# Predictions of a model fitted to DFT for possibly hypothetical materials

ML-r2SCAN+rVV10 run on 41.4In2O3–29.7Ga2O3–19.8ZnO–9B2O3 glass (mol%) (remark: a learned potential made the glass) finished: gravimetric density = 5.9 g/cm³
ML-r²SCAN run on MgZnSe2 (I-42d) finished: high-frequency dielectric constant ε∞ = 5.2
ML-r²SCAN run on amorphous Fe56Sr32Co12 (remark: a learned potential made the glass) finished: formation energy per atom = 0.2 eV atom⁻¹
ML-r2SCAN+rVV10 run on Mg4Te2SeO (P2/m, no. 10) finished: E_form = -1.5 eV atom⁻¹
ML-r²SCAN run on VPt6Au (P4/mmm, no. 123) finished: elastic shear modulus = 76 GPa
ML-r2SCAN+rVV10 with HSE06 band edges run on P63/mmc MoTe2(0001) on Ia-3 AgSbF6(110) finished: ΔEv (MoTe2 relative to AgSbF6) = 2.5 eV
ML-r2SCANh run on RbBa3AlZnRhF15 (P-1, no. 2) finished: low-frequency dielectric constant = 9
ML-PBEsol run on Au2Pd3 (P4/nmm, no. 129), (101) surface plane finished: WF = 5.3 eV
ML-BEEF-vdW, on RPBE's structures run on Mg2TaRh5Ru2 (P4/mbm), (100) surface finished: ΔE_HCOO* (BEEF-vdW) = -2.3 eV
ML-HSE06 run on Cr2TiPoO6 (C2/m) (remark: without LO-TO splitting) finished: maximum zone-center phonon frequency (no LO-TO splitting) = 736 cm^-1
ML-r2SCAN+rVV10 run on La30Bi5Te6As4P6Se9 (P4mm, no. 99) finished: predicted bandgap energy = 0.0 eV
ML-r²SCAN run on La2CrN4 (Pnma, no. 62) finished: effective mass of electrons = 1.5 mₑ
ML-r²SCAN run on KAl2B3S8 (P61, no. 169) (remark: without LO-TO splitting) finished: maximum zone-center phonon frequency (no LO-TO splitting) = 825 cm^-1
ML-r2SCAN+rVV10 run on hexagonal WC(10-11)/cubic HfIr3(100) interface (remark: this method failed a lab check) finished: interfacial work of separation = 5.8 J/m²
ML-r2SCAN+rVV10 run on rhombohedral KErS2(0001)/tetragonal TeO2(101) interface (remark: this method failed a lab check) finished: interfacial work of separation = 0.5 J/m²
ML-r2SCAN+rVV10 run on 53.8Al2O3–29.2SiO2–16.9ZrO2 glass (mol%) (remark: a learned potential made the glass) finished: Young's modulus of elasticity = 133 GPa